Estimates for ideal, clean interfaces

R32 Ni3S2(10-11) on Immm Li2PdO2(001) / ML-estimated r2SCAN+rVV10 (remark: this method failed a lab check: work of separation) / W_sep 0.6 J m⁻²
P6/mmm YGa2(0001) on R-3m Ba2NF(0001) / ML-estimated r2SCAN+rVV10 (remark: this method failed a lab check: work of separation) / W_sep 1.2 J m⁻²
hexagonal MoS2(0001)/ilmenite-type CaSnO3(0001) interface / ML-estimated r2SCAN+rVV10 / W_sep 0.4 J m⁻²
MoSe2(0001)/RuP2(001) interface / ML-estimated r2SCAN+rVV10 / W_sep 0.8 J m⁻²